Properties predicted by machine learning (not simulated directly).

ML-r²SCAN+rVV10 run on amorphous As48Sn9Te43 (remark: a learned potential made the glass) finished: Young's modulus E = 22.7 GPa